# A fitted model's guesses (not simulated directly)

Within an ML model of a dielectric-dependent hybrid+SOC, the NaTaO3–Ba0.5Sr0.5Hf0.25Ti0.75O3 heterointerface (substrate: BaTiO3(001)) (remark: this method failed a lab check) is found to have a valence band lineup (NaTaO3 measured from Ba0.5Sr0.5Hf0.25Ti0.75O3) of -0.2 eV.
Within an ML model of a dielectric-dependent hybrid+SOC, the β-AlIn0.25Ga0.75O3–β-Al1.25In0.5Ga0.25O3 heterointerface (substrate: β-Ga2O3(010)) (remark: this method failed a lab check) is found to have a valence band lineup (β-AlIn0.25Ga0.75O3 measured from β-Al1.25In0.5Ga0.25O3) of 0.1 eV.